Estimates for ideal, clean interfaces

We ran ML-predicted r2SCAN+rVV10 on P63/mcm Zr5Al3C(10-10) on R-3m RbSmO2(10-11) (remark: this method failed a lab check: work of separation) and found that its work of separation is 0.99 J/m2.